At the ML-r2SCAN level, monoclinic CaAsP (space group C2) shows a Δn of 0.68.